crystal & functional & remark & work of separation [J m-2] \\
\hline
film of cubic tantalum carbide (100) on monoclinic yttrium orthosilicate (201̄) & ML-r2SCAN+rVV10 & this method failed a lab check & 1.17 \\